Estimated by a model fitted to DFT

α-quartz SiO2, first-neighbour pair formed by the O vacancy and the K_i defect by ML-HSE06 → pair binding energy (v_O(0) + K_i(-1) → v_O–K_i(-1)) 0.87 eV
monoclinic HfO2 (P21/c), I_O substitutional defect next to an interstitial Mn atom by ML-estimated HSE06 → charge-conserving binding energy for I_O(+1) + Mn_i(+4) → I_O–Mn_i(+5) -0.64 eV
monoclinic ZrO2, niobium atom occupying a zirconium site paired with niobium replacing a zirconium atom by estimated HSE06 → binding energy for Nb_Zr(+1) + Nb_Zr(+1) → Nb_Zr–Nb_Zr(+2) -0.08 eV
2H-AlN, Mg at a site normally held by Al directly beside a single Sn atom replacing Al by surrogate HSE06 → binding energy for Mg_Al(-1) + Sn_Al(+1) → Mg_Al–Sn_Al(0) 0.56 eV
Hf0.5Zr0.5O2 in hafnia's polar orthorhombic form, with Hf and Zr in alternate (001) planes, Zn_Zr-Li_i complex by estimated HSE06 → binding energy (positive if they attract) (Zn_Zr(0) + Li_i(+1) → Zn_Zr–Li_i(+1)) 0.75 eV
2H-MoS2 (P63/mmc), Mn atom occupying a Mo site next to substitutional N on the S sublattice by ML-HSE06 → neutral complex dissociation energy 0.7 eV
β-Ga2O3 (C2/m), Cl on O's site next to interstitial Li by ML-estimated HSE06 → binding energy for Cl_O(+1) + Li_i(+1) → Cl_O–Li_i(+2) -0.35 eV
zinc-blende GaP (F-43m), S on P's site next to interstitial vanadium (V, which isn't a vacancy) by ML-predicted hybrid DFT (HSE06) → binding energy (positive if they attract) (S_P(+1) + vanadium_i(+1) → S_P–vanadium_i(+2)) -0.29 eV
silicon, interstitial F next to interstitial Fe by estimated HSE06 → binding energy of the +1 complex 0.45 eV
diamond, Si_C substitution next to a F_i interstitial by ML-estimated HSE06 → energy released by the reaction Si_C(0) + F_i(-1) + h⁺ → Si_C–F_i(0) 0.55 eV
α-Al2O3, sulfur in place of one oxygen atom beside calcium at an aluminum site by estimated HSE06 → energy gain upon Ca_Al(+1) + S_O(+4) → Ca_Al–S_O(+5) 2.97 eV
HfSiO4 (I41/amd), Ge on the Si sublattice directly beside F on the O sublattice by ML-estimated HSE06 → binding energy associated with F_O(-1) + Ge_Si(0) → F_O–Ge_Si(-1) 1.8 eV
quartz-type GeO2, Cd on the Ge sublattice directly beside substitutional Be on the Ge site by estimated HSE06 → binding energy with pair and constituents neutral 1.93 eV
3C-SiC, complex of an extra, interstitial Co atom and a Cu interstitial by ML-estimated HSE06 → pair binding energy (Co_i(+2) + Cu_i(+1) → Co_i–Cu_i(+3)) -0.68 eV
zinc-blende SiGe (F-43m), Ge at an interstitial site next to a vacancy on the Si sublattice, an ordered alloy by ML-predicted HSE06 → fixed-charge binding energy (q = 0) 2.97 eV
hexagonal La2O3, 1NN complex of a single Na interstitial with the Se-on-O substitution by surrogate HSE06 → binding energy (positive if they attract) (Se_O(0) + Na_i(-1) → Se_O–Na_i(-1)) 0.44 eV
wurtzite GaN, nearest-neighbor pair of substitutional C on the N sublattice and Ba substituting for Ga by ML-HSE06 → charge-conserving binding energy for Ba_Ga(0) + C_N(0) → Ba_Ga–C_N(0) 1.04 eV
InGaZnO4 (P2/m), Al_In-As_In pair, an ordered alloy by ML-HSE06 → binding energy (positive if they attract) (Al_In(0) + As_In(+2) → Al_In–As_In(+2)) 0.12 eV
CuAu-I ordered InGaAs2 (P-4m2), B on the In site next to Na in place of one Ga atom, an ordered alloy by estimated HSE06 → binding energy (positive if they attract) (Fermi level at mid-gap) 0.38 eV
zinc-blende GaAs, interstitial H atom as a nearest neighbour of the Hf-on-Ga substitution by ML-estimated HSE06 → binding energy for all-neutral constituents 1.74 eV
β-Si3N4, complex of a single Al atom replacing Si and a single O atom replacing N at nearest-neighbour separation by ML-predicted HSE06 → binding energy with pair and constituents neutral 4.84 eV
Cu2O (Pn-3m), complex of the C_i defect and Hf occupying one Cu site at nearest-neighbour separation by ML-predicted HSE06 → energy released by the reaction Hf_Cu(0) + C_i(-1) → Hf_Cu–C_i(-1) 1.93 eV
BN (F-43m), Sn on B's site next to interstitial Co by ML-predicted HSE06 → neutral complex dissociation energy 2.4 eV
rutile TiO2, C on Ti's site next to Zn on Ti's site by ML-HSE06 → binding energy (positive if they attract) (C_Ti(0) + Zn_Ti(-2) → C_Ti–Zn_Ti(-2)) 0.38 eV
zinc-blende AlAs (F-43m), Sb on Al's site next to interstitial Al by estimated HSE06 → charge-conserving binding energy for Sb_Al(0) + Al_i(+1) + e⁻ → Sb_Al–Al_i(0) 0.87 eV
bulk 2H-WS2, nearest-neighbour configuration of the Se-on-S substitution and the Co interstitial by ML-estimated HSE06 → binding energy for E_F pinned at the conduction band's bottom -0.07 eV
wurtzite ZnO, nearest-neighbour pair of a single Cr interstitial and one Li atom in place of a host Zn atom by estimated HSE06 → pair binding energy (Li_Zn(-1) + Cr_i(+3) → Li_Zn–Cr_i(+2)) 2.36 eV
rutile SnO2 (P42/mnm), interstitial K atom next to the C_O substitutional defect by ML-HSE06 → fixed-charge binding energy for C_O(+4) + K_i(+1) → C_O–K_i(+5) -1.13 eV
2H-WSe2, N_i interstitial beside an extra, interstitial Li atom by ML-predicted HSE06 → binding energy in the neutral charge state 1.44 eV
C-type Y2O3, Sn_Y substitutional defect as a nearest neighbour of Sc at a site normally held by Y by ML-HSE06 → binding energy of the pair in charge state -2 0.12 eV